Learned estimates of DFT results for known or invented materials

Calculations on a (102)-oriented surface of Li4Cu6Zr2As4Se13 in No. 121 with ML-r²SCAN yield an E_vac − E_VBM of 4.87 eV.
With ML-r²SCAN, we obtain for a (111)-oriented surface of Tl2MgSnO6 in No. 73 an E_vac − E_VBM of 6.56 eV.
With ML-r2SCAN+rVV10, we obtain for a (001)-oriented surface of LaBiOSe2 in No. 11 an E_vac − E_VBM of 5.54 eV.
Calculations on a (001)-oriented surface of MgIn2SnP4 in No. 2 with ML-r2SCAN+rVV10 yield an E_vac − E_VBM of 5.35 eV.
Calculations on a (110)-oriented surface of K2LiVO4 in No. 12 with ML-r²SCAN yield an E_vac − E_VBM of 5.20 eV.
Calculations on a (021)-oriented surface of MgInSi2W3N9 in No. 3 with ML-r²SCAN yield an E_vac − E_VBM of 4.55 eV.
Calculations on a (101)-oriented surface of ScGaCuSe4O12 in No. 128 with ML-r2SCAN+U+rVV10 yield an E_vac − E_VBM of 6.72 eV.
With ML-r²SCAN, we obtain for a (100)-oriented surface of InPaO4 in No. 141 an E_vac − E_VBM of 6.92 eV.
With ML-r2SCAN+U, we obtain for the (10-11) surface of MgMnGa2O6 in R3 an E_vac − E_VBM of 6.59 eV.
With ML-r2SCAN+U, we obtain for a (021)-oriented surface of VCu5O7 in No. 36 an E_vac − E_VBM of 5.99 eV.
Calculations on the (101) surface of ZnRh2O4 in Pnma with ML-r²SCAN yield an E_vac − E_VBM of 4.68 eV.
With ML-r²SCAN, we obtain for the (001) surface of CoCrNiO4 in P2/m an E_vac − E_VBM of 4.90 eV.